Surrogate-model predictions

monoclinic ZrO2 (P21/c), C on Zr's site next to Mg on Zr's site by ML-hybrid DFT (HSE06) → binding energy of the complex (positive if bound) for C_Zr (q = -4) + Mg_Zr (q = -2) ⇌ (C_Zr-Mg_Zr) (q = -6) -0.93 eV
wurtzite zinc oxide, zirconium-for-zinc substitution complexed with an iodine-for-oxygen substitution by ML-predicted hybrid DFT (HSE06) → binding energy of the complex (positive if bound) for I_O (q = +1) + Zr_Zn (q = +2) + 2 e⁻ ⇌ (I_O-Zr_Zn) (q = +1) -0.87 eV
wurtzite AlN (P63mc), Mn on Al's site next to interstitial O by estimated hybrid DFT (HSE06) (remark: shallow levels aren't counted) → (0/+) donor level above the valence band 1.12 eV
silicon-I, nitrogen at an interstitial site complexed with platinum on a lattice site by ML-estimated hybrid DFT (HSE06) (remark: shallow levels aren't counted) → (0/+) donor level above the valence band 0.34 eV
zinc-blende ZnS (F-43m), Ba on Zn's site next to a vacancy of Zn by ML-hybrid DFT (HSE06) → binding energy of the complex (positive if bound) for Ba_Zn (q = 0) + V_Zn (q = 0) ⇌ (Ba_Zn-V_Zn) (q = 0) 1.09 eV
CuAu-I ordered InGaAs2 (P-4m2), Ca on In's site next to Sc on In's site, an ordered alloy by estimated hybrid DFT (HSE06) → binding energy of the complex (positive if bound) for Ca_In (q = -1) + Sc_In (q = 0) ⇌ (Ca_In-Sc_In) (q = -1) -0.02 eV
4H-silicon carbide (P6_3mc), fluorine at an interstitial site complexed with a selenium-for-carbon substitution by estimated hybrid DFT (HSE06) (remark: shallow levels aren't counted) → (0/+) donor level above the valence band 2.86 eV
tetragonal rutile tin dioxide, nickel at an interstitial site complexed with a gallium-for-tin substitution by ML-hybrid DFT (HSE06) → binding energy of the complex (positive if bound) for Ga_Sn (q = -1) + Ni_i (q = +1) ⇌ (Ga_Sn-Ni_i) (q = 0) 0.94 eV
zinc blende gallium phosphide (F-43m), zinc-for-gallium substitution complexed with a silicon-for-phosphorus substitution by surrogate hybrid DFT (HSE06) → binding energy of the complex (positive if bound) for Si_P (q = -1) + Zn_Ga (q = -1) + 2 h⁺ ⇌ (Si_P-Zn_Ga) (q = 0) 0.17 eV
HZO (HfZrO4) (Pc), chromium at an interstitial site complexed with a lanthanum-for-hafnium substitution, ordered alloy structure by estimated hybrid DFT (HSE06) (remark: shallow levels aren't counted) → (2+/3+) triple donor level above the valence band 1.38 eV
cubic Y2O3 (Ia-3), Ta on Y's site next to a vacancy of O by ML-hybrid DFT (HSE06) (remark: shallow levels aren't counted) → (2+/3+) triple donor level above the valence band 3.4 eV
zinc blende gallium arsenide, molybdenum-for-gallium substitution complexed with a lithium-for-gallium substitution by ML-predicted hybrid DFT (HSE06) (remark: shallow levels aren't counted) → (2-/-) double acceptor level above the valence band 1.29 eV